1. 1L-WSSe (Se side down) contacted by AuIn₂(111): ML-r2SCAN+rVV10 unrelaxed W_sep 0.4 J m⁻²
2. ordered Zn₀.₂Cd₀.₈S in R3m: ML-optB86b-vdW formation enthalpy -0.7 eV per atom
3. β-(In₀.₂₅Ga₀.₇₅)₂O₃/β-AlGaO₃ heterostructure (substrate: β-Al₀.₇₅In₀.₅Ga₀.₇₅O₃(2̄01)): an ML model of a dielectric-dependent hybrid + spin-orbit coupling (remark: this method failed a lab check) barrier height for electrons going from the first layer to the second layer 0.8 eV
4. monolayer PtS2 on Bi(01-12): ML-r2SCAN+rVV10 with HSE06 band edges (remark: this method failed a lab check) electron injection barrier 0.6 eV
5. N-terminated diamond(001) with an Ag₃In overlayer: ML-r2SCAN with HSE06 band edges (remark: this method failed a lab check) electron injection barrier 3.3 eV
6. AuIn5Se4S4 in P-42m, (106) surface, from the bulk band edges: ML-HSE06 IP 6.1 eV
7. AgPd on amorphous ZrO2: ML-r2SCAN (remark: a learned potential made the glass) rigid work of separation 0.8 J m⁻²
8. amorphous Si₂₇.₂Ti₄.₇Mg₄.₄O₅₄.₈N₈.₉: ML-HSE06 (remark: a learned potential made the glass) estimated electronic band gap taking tail states into account 3.6 eV
9. Ba₂Y₂Mg₃In in P6₃/mmc: ML-PBEsol + spin-orbit coupling electrical resistivity at 300 K 105 μΩ·cm
10. amorphous aluminum strontium silicon oxide (Sr/(Al+Sr+Si) = 0.23, Si/(Al+Sr+Si) = 0.05): ML-r2SCAN (remark: a learned potential made the glass) form. energy -3.2 eV per atom
11. amorphous Sn35In34Ta19Zn12 oxide: ML-r2SCAN (remark: a learned potential made the glass) DC dielectric constant 16
12. CrRuRh₂ in Pmm2: ML-r2SCAN ħω_p 4.9 eV
13. Cmcm CaPtO3(110) on I-42d CuAlTe2(110): ML-r2SCAN+rVV10 with HSE06 band edges barrier height for holes going from the film to the substrate -0.7 eV
14. Mg3ZnAlGa7Te16 in P-4: ML-r2SCAN bulk modulus 31 GPa
15. Sr4N2Se in Cmcm: ML-r2SCAN (remark: without LO-TO splitting) highest-frequency Γ mode without LO–TO splitting 431 1/cm
16. (110)-oriented Nb₂RhSi surface in P4₂/nbc: ML-r2SCAN γ_surf 2.2 J m⁻²